Estimates for ideal, clean interfaces

According to estimated r²SCAN+rVV10, orthorhombic ZrSi2(010) on a rhombohedral Sr2NBr(10-11) substrate (remark: this method failed a lab check: work of separation) has a work of separation of 0.73 J/m².
At the estimated r²SCAN+rVV10 level, cubic DyH2(111) on a monoclinic Cu2SiS3(010) substrate (remark: this method failed a lab check: work of separation) shows a work of separation of 1.46 J/m².
At the estimated r²SCAN+rVV10 level, tetragonal YSi2(103) on a tetragonal GeO2(100) substrate (remark: this method failed a lab check: work of separation) shows a work of separation of 0.94 J/m².
According to estimated r²SCAN+rVV10, hexagonal LaGa2(10-11) on an orthorhombic TaIrTe4(001) substrate has a work of separation of 0.76 J/m².
At the estimated r²SCAN+rVV10 level, AgMg(110) on N-ended Ti3AlN(111) (antiperovskite structure) (remark: this method has passed no lab check, and failed one on pairs that react) shows a work of separation of 2.21 J/m².
According to estimated r²SCAN+rVV10, orthorhombic YAlO3(110) on a monoclinic LiTa3O8(010) substrate has a work of separation of 2.37 J/m².
According to estimated r²SCAN+rVV10, tetragonal Ag2ZnSnS4(001) on a cubic ZnTe(100) substrate has a work of separation of 0.7 J/m².
At the estimated r²SCAN+rVV10 level, Pm-3m HoTl(111) on Fm-3m NdTe(100) shows a work of separation of 1.27 J/m².
According to estimated r²SCAN+rVV10, orthorhombic SrNbO3(010) on a cubic Cu3TaS4(100) substrate (remark: this method failed a lab check: work of separation) has a work of separation of 1.64 J/m².
According to estimated r²SCAN+rVV10, tetragonal MgF2(100) on a trigonal Hf2N2S(0001) substrate has a work of separation of 0.8 J/m².
According to estimated r²SCAN+rVV10, cubic YAg(110) on a hexagonal Lu(0001) substrate has a work of separation of 2.31 J/m².
According to estimated r²SCAN+rVV10, orthorhombic V6Si5(010) on a rhombohedral CaMgC2O6(10-14) substrate (remark: this method failed a lab check: work of separation) has a work of separation of 1.13 J/m².
According to estimated r²SCAN+rVV10, tetragonal In(101) on a cubic CuAu3(110) substrate has a work of separation of 2.21 J/m².
At the estimated r²SCAN+rVV10 level, Fm-3m ZrN(100) on P-6m2 ZrTe(11-20) shows a work of separation of 1.54 J/m².
According to estimated r²SCAN+rVV10, cubic Ti3AlN(111) on a trigonal ZrSe2(0001) substrate (remark: this method failed a lab check: work of separation) has a work of separation of 1.66 J/m².
At the estimated r²SCAN+rVV10 level, orthorhombic RuGa2(001) on a cubic Ge(111) substrate shows a work of separation of 2.15 J/m².
According to estimated r²SCAN+rVV10, tetragonal WB(001) on a trigonal SnS2(0001) substrate (remark: this method failed a lab check: work of separation) has a work of separation of 1.36 J/m².
According to estimated r²SCAN+rVV10, I-4 ZnAl2Se4(100) on R-3 La4Ti3O12(10-14) has a work of separation of 0.87 J/m².
At the estimated r²SCAN+rVV10 level, hexagonal Ti2AlN(0001) on a cubic BaNbO3(111) substrate shows a work of separation of 2.86 J/m².
At the estimated r²SCAN+rVV10 level, hexagonal Ru(0001) on a hexagonal Sr(0001) substrate shows a work of separation of 2.49 J/m².
At the estimated r²SCAN+rVV10 level, P-62m Pd2Si(10-10) on P63/mmc Er(10-11) shows a work of separation of 3.76 J/m².
At the estimated r²SCAN+rVV10 level, cubic Pt(111) on a cubic AlSb(111)B substrate (remark: this method failed a lab check: work of separation) shows a work of separation of 3.45 J/m².
According to estimated r²SCAN+rVV10, I4/mcm Cr5B3(101) on P-3m1 SnS2(0001) (remark: this method failed a lab check: work of separation) has a work of separation of 3.2 J/m².
At the estimated r²SCAN+rVV10 level, tetragonal ZrH2(112) on a cubic LuS(100) substrate shows a work of separation of 1.33 J/m².